compound; symmetry; functional; result
CaSrO₂; I4₁/amd, #141; ML-DFT-r2SCAN; electronic dielectric constant 3.5
ZnCs₂As₂Se₉; P3̄m1, #164; ML-DFT-r2SCAN; optical dielectric constant calculated with r2SCAN 7.2
CrBaCsH₆; P3m1, #156; ML-DFT-HSE06; electronic dielectric constant 3.2
In₂Li₂GeS₆; Cc, #9; ML-DFT-r2SCAN; optical dielectric constant calculated with r2SCAN 4.8
WSc₂O₆; P4₂/mnm, #136; ML-DFT-r2SCAN; optical dielectric constant calculated with r2SCAN 5.0
Ga₂Mg₃P₄; I4̄2m, #121; ML-DFT-r2SCAN; electronic dielectric constant 8
Fe₄VKCO₁₁; Pnma, #62; ML-r2SCAN and HSE06; electronic dielectric constant 4.3
Pb2TiTeO6; C2/m; ML-DFT-HSE06; electronic dielectric constant 5.9
Bi2CdZnO4BrCl; Pm; ML-r2SCANh; electronic dielectric constant 4.4
CrYF₆; C2/m, #12; ML-r2SCAN+U and HSE06; electronic dielectric constant 2.2
IrSr₃O₅; P1̄, #2; ML-DFT-r2SCAN; electronic dielectric constant 6.4
ZnTl₂B₂O₅; C2/c, #15; ML-DFT-r2SCAN; electronic dielectric constant 3.8
C2AS (Ca₂Al₂SiO₇); P3m1, #156; ML-DFT-HSE06; electronic dielectric constant 2.7
CaSbOsS4; Pbcn; ML-DFT-r2SCAN; optical dielectric constant calculated with r2SCAN 11
VAgAsO5; P21212; ML-HSE06, on the structure from r2SCAN+U; electronic contribution to the relative permittivity at the HSE06 level 4.0
SnLiF₅; Cmce, #64; ML-DFT-r2SCAN; electronic dielectric constant 2.1
LuCr2O4; Pm; ML-DFT-HSE06; electronic dielectric constant 5.2
Ag₄Mg₃Li₂Ge₃S₁₂; I4̄, #82; ML-r2SCAN and r2SCAN+rVV10; electronic dielectric constant 5.2
Li2Si5Ni3Sb4O20; C2/m; ML-DFT-r2SCAN; optical dielectric constant calculated with r2SCAN 3.5
MgBa₂SeO₆; Fddd, #70; ML-DFT-r2SCAN; optical dielectric constant calculated with r2SCAN 3.9
AlZnCuS₃; Cm, #8; ML-DFT-r2SCAN; optical dielectric constant calculated with r2SCAN 5.9
Sr3LaNb3O12; R3; ML-DFT-r2SCAN; optical dielectric constant calculated with r2SCAN 4.6
CaMg₃As₄O₁₄; P2₁/c, #14; ML-DFT-HSE06; electronic dielectric constant 2.9
BaSn3O4; P-62c; ML-DFT-HSE06; electronic dielectric constant 5.3